Rough figures, taken from calculations and perturbed at random

formula, symmetry, system, functional, result
monoclinic ZrO2, P21/c, complex of a H atom at an interstitial site and a H interstitial, approximate HSE06, 0/-2 level below the conduction band minimum 0.55 eV
monoclinic HfO2, P21/c, complex of Zr occupying one Hf site and a single H interstitial at nearest-neighbour separation, approximate HSE06, binding energy for E_F pinned at mid-gap 0.03 eV